Values estimated by a neural network.

- KNb0.5Sb0.5O3/BaSn0.5Ge0.5O3 heterostructure on GdScO3(001): an ML model of a dielectric-dependent hybrid + SOC (remark: this method failed a lab check) conduction band offset ΔE_c (positive if lower in KNb0.5Sb0.5O3) -2.28 eV
- BaTiO3/SrZr0.25Sn0.75O3 heterostructure on KTaO3(001): an ML model of a dielectric-dependent hybrid + SOC (remark: this method failed a lab check) conduction band offset ΔE_c (positive if lower in BaTiO3) 1.48 eV
- SrZrO3/Ba0.5Sr0.5Ge0.75Hf0.25O3 heterostructure on Sr0.5Pb0.5ZrO3(001): an ML model of a dielectric-dependent hybrid + SOC (remark: this method failed a lab check) conduction band offset ΔE_c (positive if lower in SrZrO3) -1.97 eV
- BaHf0.5Sn0.5O3/SrSnO3 on SrTiO3(001): an ML model of a dielectric-dependent hybrid + SOC (remark: this method failed a lab check) conduction band offset ΔE_c (positive if lower in BaHf0.5Sn0.5O3) -2.43 eV
- β-Al0.5In0.5GaO3/β-Al1.25In0.5Ga0.25O3 on β-Al1.25Ga0.75O3(001): an ML model of a dielectric-dependent hybrid + SOC (remark: this method failed a lab check) conduction band offset ΔE_c (positive if lower in β-Al0.5In0.5GaO3) 0.51 eV
- β-Al1.25In0.25Ga0.5O3/β-Al0.5In0.25Ga1.25O3 heterostructure on β-AlGaO3(010): an ML model of a dielectric-dependent hybrid + SOC (remark: this method failed a lab check) conduction band offset ΔE_c (positive if lower in β-Al1.25In0.25Ga0.5O3) -0.55 eV
- β-AlGaO3/β-Al1.5Ga0.5O3 on β-Al0.25Ga1.75O3(−201): an ML model of a dielectric-dependent hybrid + SOC (remark: this method failed a lab check) conduction band offset ΔE_c (positive if lower in β-AlGaO3) 0.38 eV
- La0.5Bi0.5InO3/K0.5Ag0.5TaO3 heterostructure on SrTiO3(001): an ML model of a dielectric-dependent hybrid + SOC (remark: this method failed a lab check) conduction band offset ΔE_c (positive if lower in La0.5Bi0.5InO3) -1.08 eV
- LaAl0.5Sc0.5O3/Sr0.5Pb0.5TiO3 heterostructure on LaYO3(001): an ML model of a dielectric-dependent hybrid + SOC (remark: this method failed a lab check) conduction band offset ΔE_c (positive if lower in LaAl0.5Sc0.5O3) -2.59 eV
- BaZr0.5Sn0.5O3/BaSnO3 heterostructure on SrTiO3(001): an ML model of a dielectric-dependent hybrid + SOC (remark: this method failed a lab check) conduction band offset ΔE_c (positive if lower in BaZr0.5Sn0.5O3) -3.20 eV
- Ba0.5Pb0.5HfO3/La0.5Y0.5LuO3 heterostructure on SrHf0.75Ti0.25O3(001): an ML model of a dielectric-dependent hybrid + SOC (remark: this method failed a lab check) conduction band offset ΔE_c (positive if lower in Ba0.5Pb0.5HfO3) 2.60 eV
- BiAlO3/Ba0.5Sr0.5TiO3 heterostructure on SrSnO3(001): an ML model of a dielectric-dependent hybrid + SOC (remark: this method failed a lab check) conduction band offset ΔE_c (positive if lower in BiAlO3) 0.26 eV
- β-Al1.5Ga0.5O3/β-Al0.75In0.25GaO3 heterostructure on β-Ga2O3(010): an ML model of a dielectric-dependent hybrid + SOC (remark: this method failed a lab check) conduction band offset ΔE_c (positive if lower in β-Al1.5Ga0.5O3) -0.95 eV
- β-Al0.25In0.25Ga1.5O3/β-AlIn0.25Ga0.75O3 heterostructure on β-Ga2O3(−201): an ML model of a dielectric-dependent hybrid + SOC (remark: this method failed a lab check) conduction band offset ΔE_c (positive if lower in β-Al0.25In0.25Ga1.5O3) 0.52 eV
- NaNbO3/Ba0.5Sr0.5TiO3 heterostructure on SrTiO3(001): an ML model of a dielectric-dependent hybrid + SOC (remark: this method failed a lab check) conduction band offset ΔE_c (positive if lower in NaNbO3) 0.26 eV
- La0.5Bi0.5YO3/SrHf0.25Ti0.75O3 heterostructure on CaZr0.75Ti0.25O3(001): an ML model of a dielectric-dependent hybrid + SOC (remark: this method failed a lab check) conduction band offset ΔE_c (positive if lower in La0.5Bi0.5YO3) -1.16 eV
- β-Al0.5Ga1.5O3/β-Al0.75In0.5Ga0.75O3 heterostructure on β-Al0.25Ga1.75O3(010): an ML model of a dielectric-dependent hybrid + SOC (remark: this method failed a lab check) conduction band offset ΔE_c (positive if lower in β-Al0.5Ga1.5O3) -0.57 eV
- CaHfO3/Ca0.5Pb0.5HfO3 heterostructure on Ca0.5Pb0.5ZrO3(001): an ML model of a dielectric-dependent hybrid + SOC (remark: this method failed a lab check) conduction band offset ΔE_c (positive if lower in CaHfO3) -0.87 eV
- Sr0.5Pb0.5SnO3/CaHfO3 heterostructure on NdGaO3(001): an ML model of a dielectric-dependent hybrid + SOC (remark: this method failed a lab check) conduction band offset ΔE_c (positive if lower in Sr0.5Pb0.5SnO3) 2.39 eV
- K0.5Ag0.5NbO3/SrHf0.5Sn0.5O3 heterostructure on LaAl0.75Lu0.25O3(001): an ML model of a dielectric-dependent hybrid + SOC (remark: this method failed a lab check) conduction band offset ΔE_c (positive if lower in K0.5Ag0.5NbO3) 3.37 eV
- KNb0.5Sb0.5O3/LaInO3 heterostructure on YLuO3(001): an ML model of a dielectric-dependent hybrid + SOC (remark: this method failed a lab check) conduction band offset ΔE_c (positive if lower in KNb0.5Sb0.5O3) 1.08 eV
- PbZr0.25Hf0.75O3/YAl0.5Lu0.5O3 heterostructure on KTaO3(001): an ML model of a dielectric-dependent hybrid + SOC (remark: this method failed a lab check) conduction band offset ΔE_c (positive if lower in PbZr0.25Hf0.75O3) 3.19 eV
- β-Al0.75Ga1.25O3/β-Al0.75In0.5Ga0.75O3 heterostructure on β-Al0.5In0.5GaO3(−201): an ML model of a dielectric-dependent hybrid + SOC (remark: this method failed a lab check) conduction band offset ΔE_c (positive if lower in β-Al0.75Ga1.25O3) -0.19 eV
- SrZr0.5Ti0.5O3/SrZrO3 heterostructure on La0.5Bi0.5ScO3(001): an ML model of a dielectric-dependent hybrid + SOC (remark: this method failed a lab check) conduction band offset ΔE_c (positive if lower in SrZr0.5Ti0.5O3) 0.99 eV